compound; method; remark; threshold voltage shift [V]
amorphous SiO2–HfO2 dielectric stack incorporating a layer of Th–Sr–O with cation fractions of 75% Th and 25% Sr; ML-DFT-r2SCAN; "a learned potential made the glass; this method failed a lab check; the HfO2 is largely crystalline"; -0.614
amorphous SiO2/HfO2 with an oxide layer of 50% Nb and 50% Y; ML-DFT-r2SCAN; "a learned potential made the glass; this method failed a lab check; the HfO2 is largely crystalline"; -0.198
amorphous SiO2–HfO2 dielectric stack incorporating a layer of Sc–Sr–O with cation fractions of 75% Sc and 25% Sr; ML-DFT-r2SCAN; "a learned potential made the glass; this method failed a lab check; the HfO2 is largely crystalline"; -0.453
amorphous SiO2/HfO2 with an oxide layer of 75% Ce and 25% La; ML-DFT-r2SCAN; "a learned potential made the glass; this method failed a lab check; the HfO2 is largely crystalline"; -0.509
amorphous SiO2–HfO2 dielectric stack incorporating a layer of V–Gd–O with cation fractions of 75% V and 25% Gd; ML-DFT-r2SCAN; "a learned potential made the glass; this method failed a lab check; the HfO2 is largely crystalline"; -0.240
amorphous SiO2–HfO2 dielectric stack incorporating a layer of Al–Yb–O with cation fractions of 75% Al and 25% Yb; ML-DFT-r2SCAN; "a learned potential made the glass; this method failed a lab check; the HfO2 is largely crystalline"; 0.044
amorphous SiO2–HfO2 dielectric stack incorporating a layer of Bi–La–O with cation fractions of 75% Bi and 25% La; ML-DFT-r2SCAN; "a learned potential made the glass; this method failed a lab check; the HfO2 is largely crystalline"; -0.712
amorphous SiO2–HfO2 dielectric stack incorporating a layer of Be–Gd–O with cation fractions of 75% Be and 25% Gd; ML-DFT-r2SCAN; "a learned potential made the glass; this method failed a lab check; the HfO2 is largely crystalline"; -0.089